Crystal; Method; Remark; Separation work [J m-2]
Pt3Sn(111)/B-terminated ZrB2(0001) interface; ML-r²SCAN+rVV10; this method failed a lab check; 3.70
W(110)/WC-terminated W2C(110) interface; ML-r²SCAN+rVV10; this method failed a lab check; 5.22